Machine-learning estimates, not calculations

When R-3c Ti2O3(0001) on R-3 ZnGeO3(0001) is calculated with surrogate r²SCAN+rVV10 (remark: this method failed a lab check: work of separation), the separation work is 2.77 J/m2. We ran surrogate r²SCAN+rVV10 on Pd<sub>3</sub>S (001) on a PdHg (101) substrate and found that its separation work is 1.97 J/m2. When a film of platinum (111) on 4H-structured silicon carbide (10−10) is calculated with surrogate r²SCAN+rVV10 (remark: this method failed its lab check), the ideal work of separation (W<sub>sep</sub>) is 3.83 J/m2. When cubic cadmium sulfide (100) on an YCuO<sub>2</sub> (11-20) substrate is calculated with surrogate r²SCAN+rVV10, the separation work is 1.04 J/m2. We ran surrogate r²SCAN+rVV10 on Fm-3m PbSe(100) on P4/nmm CaHCl(001) and found that its separation work is 0.22 J/m2. When strontium hafnate (101) on a BaHfN<sub>2</sub> (001) substrate is calculated with surrogate r²SCAN+rVV10, the separation work is 2.81 J/m2. When Mo<sub>3</sub>Ga (100) on a rubidium oxide (100) substrate is calculated with surrogate r²SCAN+rVV10 (remark: this method failed a lab check: work of separation), the separation work is 0.84 J/m2. We ran surrogate r²SCAN+rVV10 on Pm-3m ScRh3(110) on P63/mmc Ti(10-11) and found that its separation work is 5.72 J/m2.